compound, space group, case, method, result
ZnCu3S3Cl, #160, -, ML-PBEsol with spin–orbit coupling, bulk resistivity at room temperature 44 uOhm cm
Cu9Co13Sc12H8, #123, -, ML-r2SCAN meta-GGA, Drude plasma frequency 2.3 eV
LaB3N, I4/mmm, "neutral N vacancy, N-rich", ML-r2SCAN meta-GGA, formation energy 3.2 eV
GdCaSb, #129, -, ML-r2SCAN meta-GGA, compression modulus 48 GPa
Co2V(101) slab, #141, -, ML-r2SCAN meta-GGA, workfunction 4.2 eV
Ba2CaCoNb2F14, C2/c, -, ML-r2SCAN+U, estimated E_gap 1.3 eV
Re3Rb2, #71, -, ML-r2SCAN meta-GGA, formation energy per atom 0.3 eV per atom
scandium(II) hydride, #139, -, ML-r2SCAN meta-GGA, rigidity modulus 60 GPa